| Formula | Symmetry | System | Method | Remark | Result |
|---|---|---|---|---|---|
| TiGa3 on 4H-SiC(000-1) | - | - | ML-r2SCAN | - | interface energy 1.49 J/m² |
| orthorhombic Ni5Zn2Al | Cmmm | - | ML-r2SCAN | - | resistivity at 300 K 9.5 μΩ cm |
| (0001) rhombohedral Y2GeBr2 surface | R-3m | - | ML-r²SCAN+rVV10 | - | ionization potential 4.70 eV |
| amorphous Al25.4Si11.1Zr4.5O38.3N20.6 | - | - | ML-r²SCAN+rVV10 | a learned potential made the glass | density 3.36 g/cm³ |
| WB2 on 6H-SiC(0001) | - | - | ML-r²SCAN with HSE06 band edges | this method failed a lab check | electron barrier 0.69 eV |
| orthorhombic Gd3NbO7 (100) on top of monoclinic Cu2SiS3 (010) | - | - | ML-r²SCAN+rVV10 with HSE06 band edges | 4f levels left out | valence offset (film less substrate) -2.79 eV |
| double perovskite Ba2CaTeO6 | - | substitutional K impurity at the Ba site (KBa) | ML-DD-RSH-CAM | further charges may be stable | transition level above valence band (+1/0) 1.10 eV |
| triclinic ScAl3C3 | P-1 | - | ML-r2SCAN | - | hole mass 0.48 m_e |
| amorphous germanium-phosphorus-tellurium-selenium (11 at.% Ge, 36 at.% P, 38 at.% Te and 15 at.% Se) | - | - | ML-r2SCAN | a learned potential made the glass | static dielectric constant 19.3 |
| Fe (110) deposited on W-terminated W2B (001) (CuAl2 structure) | - | - | ML-r²SCAN+rVV10 | this method failed a lab check | work of separation 5.48 J/m² |
| rhombohedral La2Lu9Sc5Al2Ga4 | R3 | - | ML-r2SCAN | - | shear modulus 37.2 GPa |
| Co3Ir on amorphous SiO2 | - | - | ML-r2SCAN | a learned potential made the glass; this method failed a lab check | effective work function 4.36 eV |